A fitted model's guesses for real and hypothetical materials (not simulated directly).

[ML-r2SCAN+rVV10] Cd3In2Se6 (R3): estimated band-gap energy = 1.15 eV
[ML-PBEsol] Hf3AgB4Sb2 (P-6m2): estimated band-gap energy = 0.00 eV